Estimates, from a fitted model

ML-estimated volume per atom [Å³]:
K2S4SnSr = 27
CdRb2S4Sn = 29
CuFLaNb2O7 = 12.9
PPtTi = 14.4
SbH7C4Se2O2 = 12.9
HfMnO5V4 = 11.1
CsHoMgTe3 = 37
CsF5NaOTa = 17.2
Re3C6O6H11 = 11.2
tetragonal Cu2P2Pt (#139) = 14.3
Ge3H3ICl2O7F2 = 15.2
K5P3Sn = 31
CrNiZn = 12.5
Eu2O7PbSi2 = 15.0
PrV = 24
BrCa3O10P3 = 13.8